Estimated by a model fitted to DFT

Crystal, Method, Remark, Result
Sn(100) [I41/amd] on Ir4Si5(001) [P21/m], surrogate r²SCAN+rVV10, -, work of separation (WoS) 1.94 J/m²
Mo2GaC(0001) [P63/mmc] on CuSe2(101) [Pnnm], surrogate r²SCAN+rVV10, -, work of separation (WoS) 3.74 J/m²
Pt3Sn(111) on Ta-ended TaN(0001) (ε-TaN structure), surrogate r²SCAN+rVV10, "this method has passed no lab check, and failed one on pairs that react", interfacial cleavage energy 5.37 J/m²
MoB(001) [I41/amd] on BaCu2Se2(001) [Pnma], surrogate r²SCAN+rVV10, this method failed a lab check: work of separation, work of separation (WoS) 2.18 J/m²
Xe(110) [Fm-3m] on SnSe(010) [Cmcm], surrogate r²SCAN+rVV10, -, work of separation (WoS) 0.16 J/m²
CuGaSe2(103) [I-42d] on K2SO4(100) [Pnma], surrogate r²SCAN+rVV10, -, work of separation (WoS) 0.38 J/m²
Ti3SiC2(0001) [P63/mmc] on YSi(001) [Cmcm], surrogate r²SCAN+rVV10, -, work of separation (WoS) 2.75 J/m²
NiB(111) [Cmcm] on BaS3(100) [P-421m], surrogate r²SCAN+rVV10, this method failed a lab check: work of separation, work of separation (WoS) 1.06 J/m²
Cmcm SrSn(001) on I4/mcm Co2B(101), surrogate r²SCAN+rVV10, -, work of separation (WoS) 2.11 J/m²
CaMoO4(101) [I41/a] on BaAgSb(10-10) [P63/mmc], surrogate r²SCAN+rVV10, -, work of separation (WoS) 0.69 J/m²
NiAl(110)–Al2O3(01−12) (corundum type) interface, surrogate r²SCAN+rVV10, this method failed a lab check: a work of adhesion's change between two substrates, interfacial cleavage energy 1.19 J/m²
ZrOS(110) [P213] on CdTe(110) [F-43m], surrogate r²SCAN+rVV10, -, work of separation (WoS) 0.41 J/m²
TiRu(111) [Pm-3m] on Cs(110) [Im-3m], surrogate r²SCAN+rVV10, -, work of separation (WoS) 1.06 J/m²
BaPd(010) [Cmcm] on Al2O3(100) [C2/m], surrogate r²SCAN+rVV10, this method failed a lab check: work of separation, work of separation (WoS) 0.47 J/m²
W2B(101) [I4/mcm] on PbSe(110) [Fm-3m], surrogate r²SCAN+rVV10, this method failed a lab check: work of separation, work of separation (WoS) 2.04 J/m²
PdTe(10-10) [P63/mmc] on NbAu2(11-20) [P6/mmm], surrogate r²SCAN+rVV10, -, work of separation (WoS) 2.05 J/m²
K2Pt(111) [Fm-3m] on LiBr(100) [Fm-3m], surrogate r²SCAN+rVV10, -, work of separation (WoS) 0.21 J/m²
CoAl(110) [Pm-3m] on CuScO2(11-20) [P63/mmc], surrogate r²SCAN+rVV10, this method failed a lab check: work of separation, work of separation (WoS) 1.51 J/m²
NdCd(110) [Pm-3m] on CaI2(0001) [P-3m1], surrogate r²SCAN+rVV10, this method failed a lab check: work of separation, work of separation (WoS) 0.29 J/m²
Hf3Ge(100) [P42/n] on ZrS3(001) [P21/m], surrogate r²SCAN+rVV10, this method failed a lab check: work of separation, work of separation (WoS) 2.61 J/m²
MoTe2(001) [P21/m] on ScAuSn(110) [F-43m], surrogate r²SCAN+rVV10, this method failed a lab check: work of separation, work of separation (WoS) 1.01 J/m²
I41md NbP(001) on I4/mmm OsAl2(110), surrogate r²SCAN+rVV10, this method failed a lab check: work of separation, work of separation (WoS) 4.33 J/m²
Pt3Ge(112) [I4/mcm] on NbTe4(110) [P4/mcc], surrogate r²SCAN+rVV10, -, work of separation (WoS) 1.5 J/m²
ScNi2(111) [Fd-3m] on Ti2AlN(0001) [P63/mmc], surrogate r²SCAN+rVV10, -, work of separation (WoS) 4.95 J/m²